Surrogate-model predictions

ML-predicted HSE06 predicts that a nearest-neighbor pair of an Y atom occupying a Hf site and substitutional B on the Hf sublattice in polar orthorhombic HfO2 [Pca21] (remark: shallow levels aren't counted) has a -3/-4 thermodynamic level (from VBM) of 5.64 eV.
surrogate HSE06 predicts that the Cu_i-Cu_i pair in α-Al2O3 (remark: shallow levels aren't counted) has a +4/+3 level, VBM-referenced of 2.1 eV.